Estimated by a model fitted to DFT

With ML-predicted HSE06, we obtain for Ag on Ga's site next to As on N's site in wurtzite GaN [P63mc] a pair binding energy for (Ag_Ga-As_N)••• from Ag_Ga• + As_N• + h⁺ (isolated defects minus complex) of 1.79 eV.
Calculations on a S–C defect pair (S_O–C_O) in bixbyite diindium trioxide [Ia-3] with ML-estimated HSE06 yield a pair binding energy for Fermi level at the host's own trapped hole's level (isolated defects minus complex) of -4.84 eV.
Calculations on a Be–As defect pair (Be_Sn–As_Sn) in rutile tin(IV) oxide [P42/mnm] with estimated HSE06 yield a pair binding energy for (As_Sn-Be_Sn)•• from As_Sn• + Be_Sn• (isolated defects minus complex) of 0.32 eV.
Calculations on a Li–Fe defect pair (Li_i–Fe_Ga) in GaAs (gallium monoarsenide) with ML-HSE06 yield a pair binding energy for (Fe_Ga-Li_i)× from Fe_Ga′ + Li_i• (isolated defects minus complex) of 0.48 eV.
Calculations on a Ni–N defect pair (Ni_i–N_O) in alpha-beryllium monoxide with ML-predicted HSE06 yield a pair binding energy for (N_O-Ni_i)′′′ from N_O′ + Ni_i′′ (isolated defects minus complex) of -0.63 eV.
With ML-estimated HSE06, we obtain for a Be–Si defect pair (Be_i–Si_Hf) in monoclinic hafnium(IV) oxide [P21/c] a pair binding energy for (Si_Hf-Be_i)′ from Si_Hf′ + Be_i× (isolated defects minus complex) of 1.63 eV.
Calculations on a N–Au defect pair (N_i–Au_C) in 3C-carborundum [F-43m] with ML-predicted HSE06 yield a pair binding energy for (Au_C-N_i)′′ from Au_C′ + N_i′ (isolated defects minus complex) of 1.43 eV.
Calculations on a F–Ca defect pair (F_O–Ca_Si) in α-quartz silicon(IV) oxide with ML-HSE06 yield a pair binding energy for n-type limit, EF = Ec (isolated defects minus complex) of -0.41 eV.
Calculations on Cl on O's site next to interstitial Co in α-SnO [P4/nmm] with surrogate HSE06 yield a pair binding energy for (Cl_O-Co_i)••• from Cl_O• + Co_i•• (isolated defects minus complex) of -0.58 eV.
With surrogate HSE06, we obtain for a Mn–Al defect pair (Mn_i–Al_Si) in Si (elemental silicon) a pair binding energy for (Al_Si-Mn_i)• from Al_Si′ + Mn_i•• (isolated defects minus complex) of 1.2 eV.
With ML-estimated HSE06, we obtain for a Cl–Br defect pair (Cl_Se–Br_Se) in 2H-tungsten(IV) selenide a pair binding energy for (Br_Se-Cl_Se)× from Br_Se• + Cl_Se× + e⁻ (isolated defects minus complex) of 0.2 eV.
Calculations on Fe on Al's site next to interstitial N in wurtzite AlN [P63mc] with surrogate HSE06 yield a pair binding energy for (Fe_Al-N_i)• from Fe_Al× + N_i• (isolated defects minus complex) of 0.63 eV.